Machine-learning estimates, not calculations

formula & space group & case & method & remark & result \\
\hline
monoclinic gallium oxide & - & Be-for-Ga substitution complexed with a Ba-for-Ga substitution & ML-HSE06 & shallow levels aren't counted & (1-/2-) thermodynamic transition level above the valence band edge 2.08 eV \\
aluminum nitride & - & Cl interstitial complexed with a vacancy on the N sublattice & estimated HSE06 & shallow levels aren't counted & (1-/2-) thermodynamic transition level below the conduction band edge 0.49 eV \\
m-hafnium oxide & - & Li interstitial complexed with a Nb-for-Hf substitution & surrogate HSE06 & - & binding energy E_b (Fermi level at the conduction band minimum, positive if bound) 0.12 eV \\
zircon-type ZrSiO4 & I41/amd, tetragonal & interstitial S (S_i) diffusion, neutral & surrogate r2SCAN & - & migration barrier 0.37 eV \\
alpha-quartz SiO2 & P3221 & F on O's site next to Fe on Si's site & ML-estimated HSE06 & - & binding energy E_b (Fermi level at the valence band maximum, positive if bound) -0.11 eV \\
3C-silicon carbide & F-43m, cubic & diffusion of the O_C-V_C complex, -2 charge state & estimated HSE06 & - & migration barrier 4.25 eV \\
monoclinic zirconia & P21/c, monoclinic & Ti-for-Zr substitution complexed with a Nb-for-Zr substitution & estimated HSE06 & shallow levels aren't counted & (1+/0) thermodynamic transition level above the valence band edge 3.52 eV \\
gallium nitride & - & H interstitial complexed with a Ti-for-Ga substitution & ML-estimated HSE06 & - & binding energy E_b (neutral defects, positive if bound) 1.69 eV \\
gallium arsenide & - & Ge-for-Ga substitution complexed with a C-for-Ga substitution & ML-predicted HSE06 & shallow levels aren't counted & (2+/0) thermodynamic transition level above the valence band edge 0.97 eV \\
magnesium oxide & - & diffusion of the K_Mg-V_Mg complex, -3 charge state & ML-HSE06 & - & migration barrier 2.34 eV \\
cadmium telluride & - & P-for-Te substitution complexed with a La-for-Cd substitution & surrogate HSE06 & - & binding energy E_b (Fermi level at the valence band maximum, positive if bound) 0.35 eV \\
zinc telluride & - & interstitial As (As_i) diffusion, +2 charge state & estimated r2SCAN & - & migration barrier 0.63 eV \\